Machine-learning estimates for materials that may not exist (not calculations):

| Compound | Symmetry | Theory | ρλ product along the best axis [×10⁻¹⁶ Ω m²] |
|---|---|---|---|
| La$_3$Zn$_9$Cr$_2$ | Immm, orthorhombic | ML-r2SCAN | 21.1 |
| LaMn$_2$HN | Cmcm, orthorhombic | ML-r2SCAN | 26.4 |
| Ca$_3$Y$_2$Zn$_4$Ga$_6$Pd$_{40}$ | C2/m, monoclinic | ML-r2SCAN | 16.1 |
| Ho$_4$SiGe$_3$Bi$_6$Te$_8$ | Pm, monoclinic | ML-r²SCAN+rVV10 | 26.9 |
| Hf$_6$MnTe$_2$ | P-62m, hexagonal | ML-r2SCAN | 10.9 |
| Fe2CoRh2 | C2/m | ML-r2SCAN | 9.9 |
| TaCo$_4$In$_5$ | P4/mmm, tetragonal | ML-r2SCAN | 22.3 |
| BaRhIn$_3$Sn | Pmma, orthorhombic | ML-r2SCAN | 23.1 |
| SrGe$_6$Pd$_3$Ru | C2/m, monoclinic | ML-r2SCAN | 19.0 |
| TiIn14Pt | Cmmm | ML-r2SCAN | 13.9 |
| Nb$_{10}$Si$_6$C | P-31m, trigonal | ML-r2SCAN | 15.9 |
| CaLa$_3$P$_4$ | P2/c, monoclinic | ML-r²SCAN+rVV10 | 21.6 |
| Y$_3$Mg$_2$In | P-3m1, trigonal | ML-r2SCAN | 20.3 |
| La$_7$InPd$_2$Rh$_5$ | Cmcm, orthorhombic | ML-r2SCAN | 20.7 |
| Bi$_2$Y$_2$ScO$_4$S$_2$ | P-1, triclinic | ML-r²SCAN+rVV10 | 22.5 |
| Al3Zn6Fe2Si3Pt | P21/m | ML-r2SCAN | 21.1 |
| LaPd$_9$Pt$_7$ | P4$_2$/mnm, tetragonal | ML-r2SCAN | 9.7 |
| Rh$_3$CuTe | P2$_1$/m, monoclinic | ML-r2SCAN | 12.5 |
| YAuCu | Imm2 | ML-r2SCAN | 11.0 |
| Ga2CuSn4 | R-3m | ML-r2SCAN | 10.0 |
| MgZrTe$_3$ | P2$_1$/m, monoclinic | ML-r²SCAN+rVV10 | 231 |
| Sc$_4$AgTi$_3$ | Pmmm, orthorhombic | ML-r2SCAN | 22.6 |
| tungsten carbide | Pnma, orthorhombic | ML-r2SCAN | 24.2 |
| Ge7Se3 | Amm2 | ML-r²SCAN+rVV10 | 89 |